Surrogate-model predictions for real and hypothetical materials (not first-principles results)

Q: What does ML-r²SCAN+rVV10 give for bilayer NbRuS4 (remark: this method failed a lab check)?
A: The ideal work of separation is 0.373 J m⁻².

Task: estimate the ML-r²SCAN+rVV10 result for bilayer TaTc2Te2 (remark: this method failed a lab check).
Answer: ideal work of separation 0.376 J m⁻²